ML estimates for materials that may not exist (not calculations):

1. Ge8H18O3Si8 (No. 47): ML-r2SCAN+rVV10 mean electron effective mass 0.65 m_e
2. NaO7P2Y (No. 4): ML-r2SCAN+U mean electron effective mass 0.56 m_e
3. BaGa4Se7 (No. 7): ML-r2SCAN+rVV10 mean electron effective mass 0.30 m_e
4. Li3In3Sn2O16 (Cc): ML-r2SCAN+U mean electron effective mass 1.18 m_e
5. F2Ra2Te (No. 160): ML-r2SCAN+rVV10 mean electron effective mass 0.39 m_e
6. CsCuS3Te (No. 198): ML-r2SCAN+rVV10 mean electron effective mass 2.44 m_e
7. Al2Ba6O26Sn11 (No. 164): ML-r2SCAN+U mean electron effective mass 0.70 m_e
8. CuH13C14N3O7 (No. 31): ML-r2SCAN+rVV10 mean electron effective mass 17.8 m_e
9. LiAc3SnS7 (P63): ML-r2SCAN mean electron effective mass 1.13 m_e
10. BGe2P (No. 122): ML-HSE06 with spin-orbit coupling where it matters, over all directions mean electron effective mass 0.30 m_e
11. BrCuTe2 (No. 14): ML-r2SCAN+rVV10 mean electron effective mass 0.74 m_e
12. CuMg2O4Zn (No. 20): ML-r2SCAN+rVV10 mean electron effective mass 3.4 m_e